Surrogate-model predictions

P63/mmc TaS2(0001) on I-42m Cu2CdSiTe4(001) by estimated r2SCAN+rVV10 (remark: this method failed a lab check: work of separation) => work of separation (WoS) 0.48 J/m²